Values estimated by a neural network for possibly hypothetical materials (not first-principles results)

- SrCa2MnF8 in P2/m: ML-r²SCAN+U and HSE06 electronic polarizability volume 11 Å³ per formula unit
- arsenic dioxide in Pnma, no. 62: ML-HSE06 electronic polarizability volume 4.7 Å³ per formula unit
- Cs2Rb6Al3Ge3Te10 in P1, no. 1: ML-r²SCAN and r²SCAN+rVV10 electronic polarizability volume 85 Å³ per formula unit
- MgZnV2O7 in C2, no. 5: ML-r²SCAN and HSE06 electronic polarizability volume 16 Å³ per formula unit
- RbCO2 in P21/c: ML-r2SCAN electronic polarizability volume 7 Å³ per formula unit
- AuNb2F12 in P-1: ML-r²SCAN+rVV10 and HSE06 electronic polarizability volume 17 Å³ per formula unit
- LaCd4O(BO3)3 in Cm, no. 8: ML-HSE06 electronic polarizability volume 24 Å³ per formula unit
- Ba3Ca3Ge4As8 in P21/c, no. 14: ML-r2SCAN electronic polarizability volume 76 Å³ per formula unit
- potassium yttrium polyphosphate in P21, no. 4: ML-HSE06 electronic polarizability volume 19 Å³ per formula unit
- Sr3Cd2Si5B10O30 in R-3, no. 148: ML-HSE06 electronic polarizability volume 41 Å³ per formula unit
- LiInF4 in I41/a: ML-HSE06 electronic polarizability volume 4.7 Å³ per formula unit
- BiCrO3 in Pnma: ML-HSE06 electronic polarizability volume 9 Å³ per formula unit